# Predictions of a model fitted to DFT for known or invented materials (not calculations)

Compound & Method & Remark & n-type SBH [eV] \\
\hline
ScPt$_{3}$(100) on a GaP(110) substrate & ML-r2SCAN+rVV10 with HSE06 band edges & this method failed a lab check & 1.26 \\